Machine-learning estimates, not calculations

## Rh(001) on top of Li$_2$SiO$_3$(100)
ML-estimated r²SCAN+rVV10 results
remark: this method failed a lab check: a work of adhesion's change between two substrates
work of separation: 0.8 J/m²

## P63/mmc BN(0001) on P4bm Ba2TiSi2O8(100)
ML-estimated r²SCAN+rVV10 results
work of separation: 0.3 J/m²

## hexagonal Co(10$\bar{1}$0) deposited on NiSb$_2$(010)
ML-estimated r²SCAN+rVV10 results
work of separation: 2.3 J/m²

## HfSi$_2$(001) deposited on VTc(110)
ML-estimated r²SCAN+rVV10 results
work of separation: 4.4 J/m²

## P63/mmc Ru(0001) on P-4m2 InGaP2(001) [zincblende (100)]
ML-estimated r²SCAN+rVV10 results
remark: this method failed a lab check: work of separation
work of separation: 3 J/m²

## R-3c Zr3O(10-11) on Pnma NiGe(011)
ML-estimated r²SCAN+rVV10 results
work of separation: 3.4 J/m²

## I-42d MgGeP2(001) on I4/mcm SrS2(112)
ML-estimated r²SCAN+rVV10 results
work of separation: 0.9 J/m²

## SrMg$_2$Sb$_2$(0001) deposited on MgF$_2$(101)
ML-estimated r²SCAN+rVV10 results
work of separation: 0.6 J/m²